These calculated values have been blurred a little, so none is exact

[approximate HSE06] monoclinic hafnium(IV) oxide (No. 14), Lu replacing Hf complexed with N replacing O (remark: the host may rearrange around Lu_Hf–N_O(+1)): (+1/−2) thermodynamic transition level above the valence band edge = 1.9 eV
[approximate HSE06] wurtzite AlN (P63mc), Ca on Al's site next to Y on Al's site: E_b (energy cost of separating the pair) for Ca_{Al}^{-1} + Y_{Al}^{0} ⇌ (Ca_{Al}-Y_{Al})^{-1} = -0.18 eV
[approximate HSE06] α-gallium mononitride, F replacing N complexed with Mg replacing Ga: E_b (energy cost of separating the pair) for n-type limit, E_F = E_c = 0.62 eV
[approximate HSE06] 4H-carborundum (No. 186), Be replacing Si complexed with Sc replacing Si (remark: Be_Si–Sc_Si can rearrange into a lower defect): E_b (energy cost of separating the pair) for Be_{Si}^{-2} + Sc_{Si}^{-1} ⇌ (Be_{Si}-Sc_{Si})^{-3} = -0.93 eV
[approximate r²SCAN] corundum aluminum(III) oxide (No. 167), Ag diffusing interstitially, doubly positive, unpaired electrons: 1: E_m (3D) = 1.93 eV